Crystal  Symmetry  Case  Method  Remark  Result
AgAuInGa  P-1  -  ML-r2SCAN  -  plasma frequency 6.4 eV
YAg14TePd11  P4/mmm  (102) face  an ML model of the study of adsorption in HSE06+D4 (starting from r2SCAN's structures)  -  adsorption energy of H by HSE06+D4 -0.7 eV
film of hexagonal CdS(11-20) on trigonal GaAsO4(0001)  -  -  ML-r2SCAN+rVV10  this method failed a lab check  work of separation 0.8 J/m²
BaZn2As2O8  R-3  at a temperature of 300 K  ML-r2SCAN+U  -  isotopically pure lattice thermal conductivity 2.2 W/(m K)
LaSc3Cu4  R-3m  -  ML-r2SCAN  -  plasma frequency 3.8 eV
AgNb0.75Sb0.25O3/LaScO3 on AgTaO3(001)  -  -  an ML model of a dielectric-dependent hybrid with spin–orbit coupling  this method failed a lab check  hole barrier from the first layer into the second 0.5 eV
Hg0.6875Zn0.3125S0.0625Te0.9375/Hg0.0625Cd0.4375Mg0.5Te on Zn0.0625Mg0.9375Te(001)  -  -  ML-HSE06 with spin–orbit coupling  this method failed a lab check  electron barrier from the first layer into the second 1.2 eV
tetragonal CuInSe2(110) grown on tetragonal Bi2O2Se(112)  -  -  ML-r2SCAN+rVV10 with HSE06 band edges  -  valence offset (film less substrate) 0.7 eV
C12H16Br2N2Ca  P-1  -  ML-r2SCAN+rVV10  -  hole mass 7 m_e
Sr2PbSi3O9  P-1  at a temperature of 300 K  ML-r2SCAN  -  isotopically pure lattice thermal conductivity 1.8 W/(m K)
RhCuGa2  P4_222  Va_Rh (q = 0), Rh-rich  ML-r2SCAN  -  formation energy 1.8 eV
Si0.69Mg0.31Ox glass  -  -  ML-r2SCAN+rVV10  a learned potential made the glass  formation energy -3.0 eV/atom
calcium ferrite-type strontium indate  -  N_O  ML-HSE06  further charges may be stable  transition level above valence band (0/-1) 1.9 eV
Cr(110)/BeO(11−20) interface  -  -  ML-r2SCAN+rVV10 with HSE06 band edges  -  electron barrier 4.8 eV
GaAs0.0625Sb0.9375/In0.0625Ga0.9375As0.3125Sb0.6875 on GaSb(001)  -  -  ML-HSE06 with spin–orbit coupling  this method failed a lab check  hole barrier from the first layer into the second 0.0 eV
rhodium aluminide  P2_13  (100) face  ML-RPBE  -  adsorption energy of H by RPBE -0.1 eV